Properties predicted by machine learning for real and hypothetical materials (not calculations):

| formula | space group | method | absorptance averaged over the solar spectrum in the opaque limit [%] |
|---|---|---|---|
| hexagonal Hf2Si2IrPd | No. 189 | ML-DFT (r2SCAN) | 50.3 |